# Predictions of a model fitted to DFT for possibly hypothetical materials

At the ML-r²SCAN+rVV10 level, the interface between Cr(110) and ScN(001) (remark: this method failed a lab check) shows a work of interfacial separation per unit area of 1.93 J m⁻².